# Estimates from a network trained on simulations for known or invented materials (not first-principles results)

1. Al$_{2}$Ga$_{2}$NiPd$_{6}$Rh$_{5}$ (space group Immm): ML-r2SCAN minimum plasma energy ħω_p 2.90 eV
2. Ti2Ta3Ge4 (space group P21/c): ML-r2SCAN minimum plasma energy ħω_p 2.92 eV
3. Ni$_{7}$V$_{3}$ (space group C2/m): ML-r2SCAN minimum plasma energy ħω_p 1.81 eV
4. GaMo$_{5}$Sc$_{6}$ (space group Immm): ML-r2SCAN minimum plasma energy ħω_p 2.47 eV
5. Ca$_{2}$Pt$_{2}$Zn (space group C2/c): ML-r2SCAN minimum plasma energy ħω_p 2.85 eV
6. Ca$_{3}$Ga$_{4}$Ge$_{4}$ (space group Pmmm): ML-r2SCAN minimum plasma energy ħω_p 2.58 eV
7. CdCo$_{28}$PdZn$_{2}$ (space group Amm2): ML-r2SCAN minimum plasma energy ħω_p 4.81 eV
8. GeLa$_{2}$Rh$_{6}$Sr$_{3}$ThZr$_{2}$ (space group R3m): ML-r2SCAN minimum plasma energy ħω_p 2.30 eV